Properties predicted by machine learning for possibly hypothetical materials (not calculations):

ML-DFT (r2SCAN) run on LaGdO2 (I41/amd), (100) surface plane finished: surface energy per unit area = 0.84 J/m²
ML-DFT (r2SCAN) run on barium hexatitanate (P-1), (001) surface plane finished: surface energy per unit area = 0.82 J/m²
ML-r2SCAN+rVV10 run on NaDyO2 (I41/amd), (100) surface finished: surface energy per unit area = 1.02 J/m²
ML-DFT (r2SCAN) run on Mo3CoPtN (P213), (211) surface plane finished: surface energy per unit area = 2.74 J/m²
ML-r2SCAN+rVV10 run on Al3GaTe2 (R3m), (0001) surface finished: surface energy per unit area = 0.17 J/m²
ML-DFT (r2SCAN) run on Co4Ni15Zn (P4/mmm), (001) surface finished: surface energy per unit area = 2.28 J/m²
ML-DFT (r2SCAN) run on arsenic (P63/mmc), (10-12) surface plane finished: surface energy per unit area = 0.36 J/m²
ML-DFT (r2SCAN) run on CaSn(AsO4)2 (I-4m2), (100) surface plane finished: surface energy per unit area = 0.58 J/m²
ML-DFT (r2SCAN) run on YZrIn6 (P4/mmm), (101) surface finished: surface energy per unit area = 0.83 J/m²
ML-r2SCAN+rVV10 run on HgSnSe (P3m1), (10-11) surface finished: surface energy per unit area = 0.35 J/m²
ML-DFT (r2SCAN) run on Ti2Cu5Ga3 (Cmc21), (041) surface plane finished: surface energy per unit area = 1.67 J/m²
ML-DFT (r2SCAN) run on Al3AsSe3 (Cm), (11-2) surface plane finished: surface energy per unit area = 0.56 J/m²